Task: estimate the ML-DFT (r2SCAN) result for zinc indium gallium sulfide (ZnInGaS₄) (I4̄).
Answer: largest gap in the phonon spectrum 41 cm^-1

Task: estimate the ML-r²SCAN+rVV10 result for TlCrP₂S₆ (C2).
Answer: largest gap in the phonon spectrum 82 cm^-1

Q: What does ML-DFT (r2SCAN) give for lanthanum iron rhenium oxide (La₉Fe₆Re₅O₃₅) (Fmm2)?
A: The largest gap in the phonon spectrum is 17 cm^-1.

Q: What does ML-DFT (r2SCAN) give for magnesium plutonium oxide (MgPuO₄) (C2/m)?
A: The largest gap in the phonon spectrum is 4 cm^-1.

Task: estimate the ML-DFT (r2SCAN) result for Cs₂MgB₂Se₂S₇ (C2).
Answer: largest gap in the phonon spectrum 207 cm^-1

Q: What does ML-r²SCAN+U give for magnesium platinum oxide (MgPtO₄) (Cmmm)?
A: The largest gap in the phonon spectrum is 40 cm^-1.

Q: What does ML-DFT (r2SCAN) give for Sn₄TeWO₁₀ (P6₃)?
A: The largest gap in the phonon spectrum is 78 cm^-1.

Task: estimate the ML-DFT (r2SCAN) result for sodium titanium thallium oxide (Na₃Ti₂Tl₂O₁₀) (Pc).
Answer: largest gap in the phonon spectrum 90 cm^-1